## C18H20Br2O6Cr2 (C2)
ML-r2SCAN+rVV10 results
hole effective mass m_h*: 21.2 m_e

## Tl3BrCl2 (Immm)
ML-r2SCAN+rVV10 results
hole effective mass m_h*: 0.44 m_e

## RbAlBP2O8(OH) (P21/c)
ML-DFT-r2SCAN results
hole effective mass m_h*: 9.2 m_e

## Ti(CO3)2 (titanium(IV) carbonate) (P21/c)
ML-r2SCAN+U results
hole effective mass m_h*: 3.6 m_e

## Tb(IO3)3 (P21/c)
ML-DFT-r2SCAN results
hole effective mass m_h*: 5.9 m_e

## C10H6Cu2N4 (C2/c)
ML-r2SCAN+rVV10 results
hole effective mass m_h*: 3.5 m_e

## Li3Ca2UO6 (C2/m)
ML-r2SCAN+U results
hole effective mass m_h*: 39 m_e

## PbCd(AlO3)2 (R-3)
ML-DFT-r2SCAN results
hole effective mass m_h*: 2.29 m_e

## rubidium strontium neptunium telluride Rb2SrNpTe4 (P2/m)
ML-r2SCAN+rVV10 results
hole effective mass m_h*: 1.10 m_e

## rubidium cesium rhodium chloride Rb2CsRhCl6 (P-6)
ML-r2SCAN+rVV10 results
hole effective mass m_h*: 13.7 m_e

## K2NaSe2O7 (P212121)
ML-DFT-r2SCAN results
hole effective mass m_h*: 17.9 m_e

## Y12ZrSiO24 (R-3)
ML-DFT-r2SCAN results
hole effective mass m_h*: 6.6 m_e

## titanium tin hydride TiSn2H8 (C2/m)
ML-r2SCAN+U+rVV10 results
hole effective mass m_h*: 0.81 m_e

## magnesium silver sulfide MgAg2S2 (P-1)
ML-r2SCAN+rVV10 results
hole effective mass m_h*: 0.91 m_e

## TlIn3Sn3SeI10 (P1)
ML-r2SCAN+rVV10 results
hole effective mass m_h*: 0.71 m_e

## K9SrCe3AlF26 (P4/n)
ML-DFT-r2SCAN results
hole effective mass m_h*: 26.5 m_e